# A fitted model's guesses for real and hypothetical materials (not calculations)

Calculations on Al2Pt (Fm-3m) with ML-r2SCAN meta-GGA yield a density of states at the Fermi energy including spin-orbit interaction of 0.377 per eV per atom.

With ML-r2SCAN meta-GGA, we obtain for BiAu4Mn5 (P4/mmm) a density of states at the Fermi energy including spin-orbit interaction of 0.401 per eV per atom.

With ML-r2SCAN meta-GGA, we obtain for LaCu4Rh4Au4 (P-43m) a density of states at the Fermi energy including spin-orbit interaction of 0.622 per eV per atom.

With ML-r2SCAN meta-GGA, we obtain for Hf24Pt9Zr4 (P-1) a density of states at the Fermi energy including spin-orbit interaction of 0.66 per eV per atom.